Rough figures, taken from calculations and perturbed at random

compound, case, functional, remark, (8+/6+) CTL above the VBM [eV]
monoclinic HfO₂, vacant O site complexed with a C-on-O substitution, approximate hybrid DFT (HSE06), C_O–v_O(+8) may not be converged; C_O–v_O(+6) may not be converged, 1.69